| Formula | Method | Remark | Estimated Tauc gap energy ET [eV] |
|---|---|---|---|
| Si0.9Mg0.1Ox glass | ML-r²SCAN with HSE06's shift | a learned potential made the glass; this method failed a lab check | 7.2 |
| La0.3B0.3Ti0.21Te0.19O1.7 glass | ML-r²SCAN with HSE06's shift | a learned potential made the glass; this method failed a lab check | 4.0 |